Estimates, from a fitted model

For each compound: ML-estimated work function φ [eV]; ML-estimated Debye temperature Θ_D [kelvin]
KLi3As2Fe = 2.53 263
PbIn1.49Sb0.51Te4 = 4.98 159
RbAs2Ru2 = 1.54 219
KBi(AsSe3)2 = 4.90 159
Ge1 Pd2 = 4.72 255
Sn0.25Si0.75 = 4.85 411
Eu2S3 = 4.25 264
CH6NSiI3 = 4.74 158
Pt1 Sr2 = 2.67 155
La0.15Sr0.85B6 = 2.82 813
CaBa2As2 = 2.98 197
VAg7S6 = 5.07 172
Mg2 O5 Si1 = 5.09 743
H6Ag6NF = 4.52 206
ZrS1.7Se0.3 = 5.30 265
BeAg2SnS4 = 5.40 258